SnSrWO6 (space group P42nm), neutral O vacancy | ML-r²SCAN | change in net magnetic moment per vacancy 0.002 Bohr magnetons
Cr2W3O12 (space group #148), neutral oxygen monovacancy | ML-r²SCAN+U | change in net magnetic moment per vacancy -0.009 Bohr magnetons
Sr3Ta4O12 (space group #204), neutral oxygen monovacancy | ML-r²SCAN | change in net magnetic moment per vacancy 0.003 Bohr magnetons
Zr5Rh2Te2 (space group #64), neutral zirconium monovacancy | ML-r²SCAN+rVV10 | change in net magnetic moment per vacancy 0.002 Bohr magnetons
GaTi32O16 (space group #160), neutral oxygen monovacancy | ML-r²SCAN | change in net magnetic moment per vacancy 0.006 Bohr magnetons
YTi4N5 (space group #1), neutral nitrogen monovacancy | ML-r²SCAN | change in net magnetic moment per vacancy 0.007 Bohr magnetons
Sr4Zn2SiB2O14 (space group #2), neutral oxygen monovacancy | ML-r²SCAN | change in net magnetic moment per vacancy -0.014 Bohr magnetons
Sr2PuNiSO8 (space group P21/c), neutral O vacancy | ML-r²SCAN | change in net magnetic moment per vacancy 1.291 Bohr magnetons
BaRh5 (space group #191), neutral rhodium monovacancy | ML-r²SCAN | change in net magnetic moment per vacancy 0.005 Bohr magnetons
Ti33Sb2Si13 (space group #22), neutral titanium monovacancy | ML-r²SCAN | change in net magnetic moment per vacancy 0.012 Bohr magnetons
Cs2Zn3Se4 (space group #72), neutral selenium monovacancy | ML-r²SCAN+rVV10 | change in net magnetic moment per vacancy 0.001 Bohr magnetons
Ru33Ge2Si13 (space group #97), neutral ruthenium monovacancy | ML-r²SCAN | change in net magnetic moment per vacancy 0.007 Bohr magnetons
LiMnIrH6 (space group #216), neutral manganese monovacancy | ML-r²SCAN | change in net magnetic moment per vacancy 3.614 Bohr magnetons
AgNaO2 (space group R-3m), neutral O vacancy | ML-r²SCAN | change in net magnetic moment per vacancy 0.005 Bohr magnetons
ScFe(AsO4)2 (space group #12), neutral oxygen monovacancy | ML-HSE | change in net magnetic moment per vacancy 0.004 Bohr magnetons
K2Pt3S4 (space group #69), neutral sulfur monovacancy | ML-r²SCAN | change in net magnetic moment per vacancy -0.001 Bohr magnetons
dysprosium titanate (space group #227), neutral oxygen monovacancy | ML-r²SCAN (remark: 4f moments left out) | change in net magnetic moment per vacancy 0.003 Bohr magnetons
Mg3Ta2N4 (space group #194), neutral nitrogen monovacancy | ML-r²SCAN | change in net magnetic moment per vacancy 0.525 Bohr magnetons
Cu2GaBS4 (space group I-4), neutral S vacancy | ML-r²SCANh | change in net magnetic moment per vacancy -0.003 Bohr magnetons
Mn12GaSb3 (space group #123), neutral gallium monovacancy | ML-r²SCAN | change in net magnetic moment per vacancy 0.490 Bohr magnetons
P4Ti2S (space group #166), neutral sulfur monovacancy | ML-r²SCAN | change in net magnetic moment per vacancy 0.002 Bohr magnetons
Cs2HfW2TeO12 (space group #12), neutral oxygen monovacancy | ML-HSE | change in net magnetic moment per vacancy -0.001 Bohr magnetons
CsInI4 (space group #14), neutral indium monovacancy | ML-r²SCAN+rVV10 | change in net magnetic moment per vacancy 0.991 Bohr magnetons
Ti2CuSnPtO8 (space group #6), neutral oxygen monovacancy | ML-r²SCAN | change in net magnetic moment per vacancy 0.006 Bohr magnetons